Surrogate-model predictions

[ML-HSE06 hybrid DFT] θ-Al2O3 [C2/m, no. 12], nearest-neighbor Ga_Al–Ta_Al pair: association energy for Fermi energy at the valence band edge (energy cost of separating the pair) = 0 eV
[ML-estimated HSE06 hybrid DFT] 2H-WS2 [P63/mmc, no. 194], nearest-neighbor C_S–Zr_W pair: association energy for C_S[0] + Zr_W[0] → (C_S-Zr_W)[0] (energy cost of separating the pair) = 0.53 eV